Machine-learning estimates, not calculations

formula	functional	remark	work of separation [J/m²]
P63/mmc Zn(0001) on R-3c LaCuO3(10-14)	ML-predicted r2SCAN+rVV10	-	1.9
P-3m1 TiSe2(0001) on Fm-3m TiC(100)	ML-predicted r2SCAN+rVV10	-	0.7
P6/mmm YGa2(0001) on P-3m1 Ta2C(0001)	ML-predicted r2SCAN+rVV10	-	3.8
Os(0001)/WB(110) (α-MoB type)	ML-predicted r2SCAN+rVV10	this method has passed no lab check, and failed one on pairs that react	4.7
P63/mmc Be(10-11) on Cmcm KCuO2(010)	ML-predicted r2SCAN+rVV10	this method failed a lab check: work of separation	0.3
rhombohedral Al2O3(0001) deposited on LaSF(001)	ML-predicted r2SCAN+rVV10	-	1.1
Sb2S3(100) deposited on Si(110)	ML-predicted r2SCAN+rVV10	-	1.2
I4/mcm TiSb2(112) on Fm-3m PrH2(110)	ML-predicted r2SCAN+rVV10	-	1.7
Ti(10-11) deposited on NaYS2(10-14)	ML-predicted r2SCAN+rVV10	this method failed a lab check: work of separation	1.5
Sc2C(0001) deposited on ZnTiO3(10-14)	ML-predicted r2SCAN+rVV10	this method failed a lab check: work of separation	3
Nb3Ge(111) deposited on Na2Se(111)	ML-predicted r2SCAN+rVV10	this method failed a lab check: work of separation	1
I41/amd WB(001) on I4/mmm Mn2Au(001)	ML-predicted r2SCAN+rVV10	-	3.7
Nb(111) deposited on AlAs(100)	ML-predicted r2SCAN+rVV10	this method failed a lab check: work of separation	3.3
AgMg(110)/Al-terminated Ta2AlC(0001) (211 MAX type)	ML-predicted r2SCAN+rVV10	this method has passed no lab check, and failed one on pairs that react	2.4
rhombohedral Ga2O3(0001) deposited on Ag2SO4(001)	ML-predicted r2SCAN+rVV10	-	0.9
Pd(001) on La2SiO5(−101) (X1 oxyorthosilicate structure)	ML-predicted r2SCAN+rVV10	this method failed a lab check: a work of adhesion's change between two substrates	1.2
CuPd(110)/VB(101) (CrB type)	ML-predicted r2SCAN+rVV10	this method has passed no lab check, and failed one on pairs that react	3.8
BaPd(010) deposited on Ag(100)	ML-predicted r2SCAN+rVV10	-	1.2
P63/mmc Dy(10-11) on P63/mmc Re(0001)	ML-predicted r2SCAN+rVV10	-	3.8
ZrB12(111) deposited on Ga4GeO8(20-1)	ML-predicted r2SCAN+rVV10	this method failed a lab check: work of separation	1.2
P4132 Ta3Al2C(100) on I4/m Nb5Se4(100)	ML-predicted r2SCAN+rVV10	-	1.7
Im-3m W(100) on P4/mbm RbAlF4(111)	ML-predicted r2SCAN+rVV10	this method failed a lab check: work of separation	0.9
Y2C3(100) deposited on LaS(100)	ML-predicted r2SCAN+rVV10	-	1.3
VB(010) deposited on YCuO2(11-20)	ML-predicted r2SCAN+rVV10	this method failed a lab check: work of separation	2.6
YZn(110) deposited on MgTe2(110)	ML-predicted r2SCAN+rVV10	this method failed a lab check: work of separation	2.1
Pnma NiSi(001) on Pm-3n Mo3Ge(100)	ML-predicted r2SCAN+rVV10	-	4.5
TiAl(101) on Sr-ended SrVO3(001) (cubic perovskite structure)	ML-predicted r2SCAN+rVV10	this method has passed no lab check, and failed one on pairs that react	1
Ce(111)/N-terminated Ta2N(11−21) (ε-Fe2N type)	ML-predicted r2SCAN+rVV10	this method has passed no lab check, and failed one on pairs that react	3.1
Mg2SiO4(010) deposited on SrMoO4(101)	ML-predicted r2SCAN+rVV10	-	1.1
TaC(100) deposited on ErMg(110)	ML-predicted r2SCAN+rVV10	-	2.7
Sn(100)/LiGaO2(010) (β-NaFeO2 type)	ML-predicted r2SCAN+rVV10	this method failed a lab check: a work of adhesion's change between two substrates	0.9
RuAl(100) deposited on MgB4(101)	ML-predicted r2SCAN+rVV10	this method failed a lab check: work of separation	4